According to ML-r2SCAN meta-GGA, SrHfZrTe9 (R3m) has an interband ε2 (1 eV) of 15.1.
At the ML-r2SCAN meta-GGA level, MnSbAu (I4mm) shows an interband ε2 (1 eV) of 37.1.
At the ML-r2SCAN meta-GGA level, Th2Cu2Au (P21/c) shows an interband ε2 (1 eV) of 53.6.
According to ML-r2SCAN+rVV10, Pd2InTe3 (P-3m1) has an interband ε2 (1 eV) of 49.1.
At the ML-r2SCAN meta-GGA level, ScAgIr2B2 (Cmmm) shows an interband ε2 (1 eV) of 21.3.
At the ML-r2SCAN meta-GGA level, SrBiLa2Cu (P4/mmm) shows an interband ε2 (1 eV) of 21.0.
According to ML-r2SCAN meta-GGA, Y2Cu5Ti (Cmcm) has an interband ε2 (1 eV) of 47.9.
At the ML-r2SCAN meta-GGA level, YAg7Zn5 (Imm2) shows an interband ε2 (1 eV) of 48.4.